Rough figures, taken from calculations and perturbed at random.

Note on phosphorus replacing germanium or silicon at the interface between the Ge layer and the Si0.25Ge0.75(001) substrate (1.59×10¹⁴ cm⁻²) (remark: the alloy is an ordered stand-in): energy of segregation from the germanium interior to the interface with approximate HSE06 is about -0.10 eV.
Q: What is the approximate HSE06 E(solute at interface) − E(solute in bulk Si0.5Ge0.5) for Na as an interstitial at the interface of Si0.5Ge0.5 on Si(001) (1.69×10¹⁴ per cm²) (remark: the alloy is an ordered stand-in)? A: 0.01 eV.
Method: approximate HSE06; property: E(solute at interface) − E(solute in bulk GaAs); structure: the Mn-for-Al or Mn-for-Ga substitution at the heterointerface of Al0.25Ga0.75As on (001)-oriented GaAs (1.56×10¹⁴ cm⁻²); value: about 0.1 eV.
We report the approximate r2SCAN energy of segregation from the silicon interior to the interface for Na as an interstitial at the interface of Si0.5Ge0.5 on Si(111) (0.65×10¹⁴ per cm²) (remark: the alloy is an ordered stand-in) as about -0.31 eV.
This section concerns the Al0.5Ga0.5As/GaAs(001) heterojunction with an interfacial O_As defect (1.56×10¹⁴ cm⁻²), whose E(solute at interface) − E(solute in bulk Al0.5Ga0.5As) in approximate HSE06 is -0.02 eV.
The entry for Mn in place of Ga or In at the interface of In0.5Ga0.5P on GaAs(001) (1.56×10¹⁴ per cm²) records the approximate HSE06 E(solute at interface) − E(solute in bulk GaAs) as -0.3 eV.
The approximate HSE06 result for the energy of segregation from the germanium interior to the interface of Cu as an interstitial at the interface of Ge on Si(110) (1.59×10¹⁴ per cm²) (remark: another sort of site lies lower) is -0.31 eV.
Property: E(solute at interface) − E(solute in bulk In0.5Ga0.5As); system: Cl as an interstitial at the interface of In0.5Al0.5As on In0.5Ga0.5As(001) (1.44×10¹⁴ per cm²); approximate r2SCAN value: about -0.18 eV.
The approximate r2SCAN result for the E(solute at interface) − E(solute in bulk Si0.5Ge0.5) of Mg in place of Ge or Si at the interface of Si0.5Ge0.5 on Si(110) (1.19×10¹⁴ per cm²) (remark: another sort of site lies lower; the alloy is an ordered stand-in) is about 0.05 eV.
Approximate r2SCAN E(solute at interface) − E(solute in bulk Si0.75Ge0.25) for interstitial Br at the Si0.75Ge0.25/Si(001) interface (1.69×10¹⁴ cm⁻²) (remark: the alloy is an ordered stand-in): 0.02 eV.
For the E(solute at interface) − E(solute in bulk In0.5Al0.5P) of substitutional Zn on the Al, Ga or In site at the In0.5Al0.5P/In0.5Ga0.5P(001) heterointerface (1.55×10¹⁴ cm⁻²), approximate HSE06 yields about -0.07 eV.
For the energy of segregation from the germanium interior to the interface of interstitial copper at the interface of germanium grown on (001)-oriented silicon (1.69×10¹⁴ cm⁻²) (remark: another sort of site lies lower), approximate HSE06 yields -0.44 eV.
Modelling As in place of N at the interface of AlN on GaN(0001) (2.85×10¹⁴ per cm²) with approximate r2SCAN, one finds that the E(solute at interface) − E(solute in bulk AlN) is -1.6 eV.
For a system consisting of F as an interstitial at the interface of In0.5Al0.5P on In0.5Ga0.5P(001) (1.55×10¹⁴ per cm²), the approximate HSE06 E(solute at interface) − E(solute in bulk In0.5Ga0.5P) is about -0.69 eV.
When the Sn-for-Al or Sn-for-Ga substitution at the heterointerface of AlN on (0001)-oriented GaN (2.85×10¹⁴ cm⁻²) is treated with approximate r2SCAN, the E(solute at interface) − E(solute in bulk GaN) is about 0.08 eV.
Our approximate HSE06 estimate of the energy of segregation from the silicon interior to the interface for interstitial chlorine at the interface of germanium grown on (110)-oriented silicon (1.59×10¹⁴ cm⁻²) (remark: another sort of site lies lower) is -0.1 eV.
